Approximate values: calculated results with some random noise added.

For substitutional Al on the Si site neighboring a N monovacancy (Al_Si–V_N) in beta-Si3N4 (P6_3/m, No. 176), the approximate HSE06 metastable (+/0) level's depth below the conduction band minimum is about 5.38 eV.
The metastable (+/0) level's depth below the conduction band minimum for substitutional Mg on the In site neighboring substitutional N on the O site (Mg_In–N_O) in bixbyite In2O3, according to approximate HSE06, is -0.30 eV.
For the metastable (−/2−) level's depth below the conduction band minimum of substitutional La on the Hf site neighboring substitutional Si on the Hf site (La_Hf–Si_Hf) in ferroelectric orthorhombic HfO2, approximate HSE06 yields 0.51 eV.
When C on B's site in BN (F-43m) is treated with approximate HSE06, the metastable (0/−) level's depth below the conduction band minimum is about 0.99 eV.
At the approximate HSE06 level, the metastable (+/0) level's depth below the conduction band minimum for As on Si's site next to Sn on Si's site in alpha-quartz SiO2 (P3221) is 3.03 eV.
For the metastable (−/2−) level's depth below the conduction band minimum of substitutional Sc on the Hf site neighboring the H interstitial (Sc_Hf–H_i) in orthorhombic HfO2 (Pca2_1, No. 29), approximate HSE06 yields about 3.3 eV.
Method: approximate HSE06; property: metastable (2+/+) level's depth below the conduction band minimum; structure: substitutional N on the C site neighboring the H interstitial (N_C–H_i) in 4H-SiC; value: 0.83 eV.
In the approximate HSE06 description of substitutional Ge on the Si site neighboring the O interstitial (Ge_Si–O_i) in beta-Si3N4 (P6_3/m, No. 176), the metastable (0/−) level's depth below the conduction band minimum is 3.20 eV.
Note on substitutional C on the O site neighboring substitutional C on the O site (C_O–C_O) in α-Al2O3 (R-3c, No. 167) (remark: a level of C_O–C_O may be missing): metastable (3+/2+) level's depth below the conduction band minimum with approximate HSE06 is 7.46 eV.
Turning to In on Sn's site next to K on Sn's site in α-SnO (P4/nmm), the approximate HSE06 metastable (0/−) level's depth below the conduction band minimum amounts to about 0.61 eV.
With the approximate HSE06 functional, the metastable (0/−) level's depth below the conduction band minimum for substitutional Fe on the Ti site (Fe_Ti) in tetragonal SrTiO3 (remark: sensitive to the host's soft mode; the perfect host can distort, which the reference lacks) works out to about 2.7 eV.
Entry for substitutional C on the O site neighboring substitutional Sn on the Ga site (C_O–Sn_Ga) in β-Ga2O3: approximate HSE06 metastable (+/0) level's depth below the conduction band minimum = 0.9 eV.
